Machine-learning estimates, not calculations

Crystal  Method  Remark  Ideal work of separation [J/m2]
LuRh₂ (100)/Y₃TaO₇ (010) interface  estimated r²SCAN+rVV10  this method failed a lab check: work of separation  2.4